Crystal  Space group  Functional  Result
silver gallium sulfide  No. 122  ML-r2SCAN  electronic permittivity 6.26
CuGaSeS  Cc  ML-r2SCAN  electronic permittivity 8.4
W2CuLuS8  No. 11  ML-r2SCAN  electronic permittivity 7.23
CaTi2O5  Cmce  ML-r2SCANh  electronic permittivity 4.45
TaBa2K3O6  No. 82  ML-HSE06, on the structure from PBE0  electronic permittivity in HSE06 3.04
Rb2SeI6  P4/mnc  ML-HSE06  electronic permittivity 5.65
NF3·HF  No. 8  ML-HSE06  electronic permittivity 1.86
MgHfF6  No. 148  ML-HSE06  electronic permittivity 1.97
antimony sulfate  No. 14  ML-HSE06  electronic permittivity 2.99
Ag2Sr2SeS2  No. 12  ML-HSE06  electronic permittivity 5.63
InAs3S6  P21/m  ML-r2SCAN and r2SCAN+rVV10  electronic permittivity 9.5
KInSe2O6  No. 62  ML-HSE06  electronic permittivity 2.99
SnZr3O8  No. 10  ML-r2SCAN  electronic permittivity 4.59
GaCdAlSe4  No. 2  ML-r2SCAN  electronic permittivity by r2SCAN 5.84
magnesium metasilicate  No. 15  ML-HSE06  electronic permittivity 2.66
barium orthogermanate  No. 74  ML-r2SCAN  electronic permittivity 3.60
Mn2RaF6  No. 162  ML-r2SCAN+U and HSE06  electronic permittivity 2.15
Na9Y3Si6Bi4O15  No. 1  ML-HSE06  electronic permittivity 4.58
Hg3Te2Cl2  No. 199  ML-HSE06  electronic permittivity 6.22
lithium tetraamidoaluminate  No. 85  ML-HSE06  electronic permittivity 2.53
ZnBe2S3  No. 36  ML-r2SCAN and r2SCAN+rVV10  electronic permittivity 5.11
potassium cyanide  No. 59  ML-r2SCAN  electronic permittivity 2.05
Pa4Zr2Li6S2O15  No. 36  ML-HSE06, on the structure from r2SCANh  electronic permittivity in HSE06 4.37
ordered Mg0.5Zn0.5BeO2  No. 7  ML-r2SCAN  electronic permittivity 3.18